Compound  Space group  System  Method  Remark  Result
amorphous Ge21As6S73  -  -  ML-hybrid DFT (HSE06)  a learned potential made the glass  estimated E_gap (excl. tail states) 3.15 eV
tetragonal NaTlMnI4  I-4, No. 82  -  ML-r2SCAN+U+rVV10  -  enthalpy of formation -0.90 eV per atom
GaSe  Cm  N on Se's site  ML-hybrid DFT (HSE06)  further charges may be stable  (0/-) acceptor level above the valence band 0.27 eV
tetragonal Rb2NaYBr6  I4/m, No. 87  (310) slab  ML-DFT (r2SCAN)  -  γ_surf 0.20 J m⁻²
Rb2SiP4O13  P-1  (01-1) surface  ML-DFT (r2SCAN)  -  IP 6.91 eV
CaZrO3 (001)/CuPd (110) interface  -  -  ML-r2SCAN+rVV10  this method failed a lab check  separation work 1.31 J m⁻²
orthorhombic Ba(OH)2·H2O  Pmc21, No. 26  -  ML-r2SCAN+rVV10  -  estimated energy band gap 5.00 eV
triclinic Bi3Te2AsSe4  P1, No. 1  -  ML-r2SCAN+rVV10  -  estimated energy band gap 0.63 eV
triclinic TiRh8W2  P-1, No. 2  -  ML-DFT (PBEsol)  -  estimated energy band gap 0.00 eV
ScGaSiO5  P4mm  -  ML-DFT (PBEsol)  -  B0 164 GPa
I-43m Li3NbO4(100) on Pnma Pt3Ge2(001), fit 2  -  -  ML-r2SCAN+rVV10  this method failed a lab check  ideal work of separation (W_sep) 0.79 J m⁻²
triclinic AlAg2SbSe3S  P1, No. 1  -  ML-r2SCAN and r2SCAN+rVV10  -  ion-clamped dielectric constant 8.4
orthorhombic Zn2SiTe2S2  I212121, No. 24  -  ML-r2SCAN+rVV10  -  G-modulus 26.2 GPa
trigonal Cs3(TeAl3)Cl  P3m1, No. 156  (10-10) slab  ML-DFT (r2SCAN)  -  γ_surf 0.18 J m⁻²
CaSe2O3·2H2O  P21/c  -  ML-r2SCAN+D4  without LO-TO splitting  highest Γ-point phonon frequency 3775 cm-1
orthorhombic YSc3Bi3SbTe12  Pnma, No. 62  at a temperature of 300 K  ML-r2SCAN+rVV10  -  kL (no isotope scattering) 0.69 W/mK
Ti4NbRu5  P4/mmm  -  ML-DFT (r2SCAN)  -  G-modulus 110 GPa
orthorhombic Rb2NiTeO5  Cccm, No. 66  -  ML-r2SCAN+U  -  B0 79 GPa
TlPO4·H2O  P-1  neutral O vacancy, O-rich  ML-DFT (r2SCAN)  -  defect formation energy 1.95 eV
orthorhombic V2S  Pnnm, No. 58  -  ML-DFT (r2SCAN)  -  B0 153 GPa
tetragonal Sn15Cs4CrS20  I-4, No. 82  -  ML-r2SCAN+rVV10  -  B0 19.4 GPa
InAs/In0.1875Al0.8125As0.3125Sb0.6875 on InP(001)  -  -  ML-HSE06 + spin-orbit coupling  this method failed a lab check  ΔEc (second layer relative to the first layer) 1.10 eV
tetragonal Cu2ZnGeS4  I-42m, No. 121  (101) slab, from the bulk band edges  ML-hybrid DFT (HSE06)  -  IP 5.87 eV
cubic Pt  Fm-3m, No. 225  dilute Si impurity  ML-DFT (r2SCAN)  -  ΔH_sol (elemental solute reference) -1.40 eV
a-Y0.82Si0.18Ox  -  -  ML-DFT (r2SCAN)  a learned potential made the glass  static dielectric constant 16.1
amorphous silicon magnesium oxynitride (Si0.87Mg0.13O1.552N0.212)  -  -  ML-r2SCAN with HSE06's shift  a learned potential made the glass; this method failed a lab check  estimated Eg (Tauc) 6.17 eV
trigonal Cs3Sc8Zr4O8N8  P321, No. 150  -  ML-DFT (r2SCAN)  -  enthalpy of formation -2.61 eV per atom
CaZrO3 (001)/Ni (111) interface  -  -  ML-r2SCAN+rVV10  this method failed a lab check  separation work 1.52 J m⁻²
SrCuScO2Se  Cmcm  at 300 K  ML-r2SCAN+rVV10  -  kL (no isotope scattering) 3.4 W/mK
monoclinic Y2AsS2  C2/m, No. 12  -  ML-r2SCAN+D4  -  B0 69 GPa
orthorhombic Fe2Co2BAs2  Cmmm, No. 65  -  ML-DFT (r2SCAN)  -  plasma frequency ωp 2.50 eV
hexagonal YPd2Fe3  P6/mmm, No. 191  -  ML-DFT (r2SCAN)  -  estimated energy band gap 0.00 eV